## monolayer MoSSe (S side down) on As(0001)
ML-r2SCAN+rVV10 results
rigid work of separation: 0.3 J m⁻²

## monoclinic AgGeSbO5 in C2/c, Re replacing Sb, in the growth regime where the defect forms most readily
ML-r2SCAN with HSE06 band edges results
remark: further charges may be stable
midgap formation energy: 1.0 eV

## tetragonal BiOI(001) on rhombohedral Bi2Se3(0001)
ML-r2SCAN+rVV10 with HSE06 band edges results
valence band offset (BiOI relative to Bi2Se3): -1.2 eV

## orthorhombic AuGeSe3 in Pbcn, (001) slab
ML-r2SCAN+rVV10 results
E_vac − E_VBM: 5.7 eV

## ML BiOCl contacted by Pd(100)
ML-r2SCAN+rVV10 with HSE06 band edges results
remark: this method failed a lab check
n-type Schottky barrier: 0.0 eV

## melt-quenched amorphous Ti0.49Zr0.34Ta0.17O2.085
ML-r2SCAN+rVV10 results
remark: a learned potential made the glass
formation energy per atom: -3.4 eV per atom

## a-Zr0.54La0.34As0.08Sb0.04
ML-r2SCAN+rVV10 results
remark: a learned potential made the glass
formation energy per atom: -0.2 eV per atom

## half-Heusler TmNiSb(110) on tetragonal Ag2BaGeS4(110)
ML-r2SCAN+rVV10 with HSE06 band edges results
remark: 4f levels left out
valence band offset (TmNiSb relative to Ag2BaGeS4): 0.9 eV

## amorphous Nb91Al9 oxynitride with 50% N
ML-r2SCAN meta-GGA results
remark: a learned potential made the glass
ε(0): 30

## rhombohedral GdOF, temperature: 300 K
ML-r2SCAN meta-GGA results
lattice thermal conductivity κ_pure of isotopically pure material: 7 W/m·K

## AlSb–Al0.8125In0.1875As heterointerface on GaSb(110)
ML-HSE06 with spin–orbit coupling results
remark: this method failed a lab check
valence band offset (AlSb relative to In0.1875Al0.8125As): 0.4 eV

## Gd2O3 in P21/c, F on O's site
ML-r2SCAN with HSE06 band edges results
remark: further charges may be stable
ε(0/1-) − Ev: 5.2 eV